According to ML-r2SCAN+rVV10, Ca<sub>3</sub>TeS<sub>2</sub> (Immm, No. 71) has an estimated band gap E<sub>g</sub> of 1.88 eV.
At the ML-r2SCAN meta-GGA level, the niobium manganese boride Nb<sub>3</sub>Mn<sub>4</sub>B<sub>7</sub> (Cmcm, No. 63) shows an estimated band gap E<sub>g</sub> of 0.00 eV.
At the ML-r2SCAN+rVV10 level, K2CePrZrTe7 (C2/c) (remark: 4f levels left out) shows an estimated band gap E<sub>g</sub> of 0.38 eV.
At the ML-r2SCAN meta-GGA level, the potassium ruthenium germanide KRu<sub>12</sub>Ge<sub>6</sub> (P-62m, No. 189) shows an estimated band gap E<sub>g</sub> of 0.00 eV.
According to ML-r2SCAN meta-GGA, K<sub>2</sub>Pt(CN)<sub>4</sub>Cl<sub>2</sub> (P2<sub>1</sub>/c, No. 14) has an estimated band gap E<sub>g</sub> of 2.89 eV.
According to ML-r2SCAN meta-GGA, intermetallic NdMg<sub>2</sub>Pd<sub>3</sub>Rh<sub>6</sub> (P-1, No. 2) (remark: 4f levels left out) has an estimated band gap E<sub>g</sub> of 0.00 eV.
According to ML-r2SCAN+rVV10, Na<sub>7</sub>Mg<sub>8</sub>CdSeF<sub>23</sub> (P1, No. 1) has an estimated band gap E<sub>g</sub> of 3.60 eV.
At the ML-r2SCAN+rVV10 level, MoO<sub>2</sub>(SeO<sub>3</sub>) (Ia-3, No. 206) shows an estimated band gap E<sub>g</sub> of 2.02 eV.
At the ML-r2SCAN+rVV10 level, KGe<sub>2</sub>SbTe<sub>4</sub> (Ibam, No. 72) shows an estimated band gap E<sub>g</sub> of 0.43 eV.
At the ML-r2SCAN meta-GGA level, Lu<sub>2</sub>NiB<sub>3</sub>P<sub>3</sub>Bi (R3, No. 146) shows an estimated band gap E<sub>g</sub> of 0.00 eV.
According to ML-r2SCAN meta-GGA, Hf3SbC (Cmcm) has an estimated band gap E<sub>g</sub> of 0.00 eV.
At the ML-r2SCAN0 level, AgCu(SO<sub>4</sub>)<sub>2</sub> (C2/m, No. 12) shows an estimated band gap E<sub>g</sub> of 1.98 eV.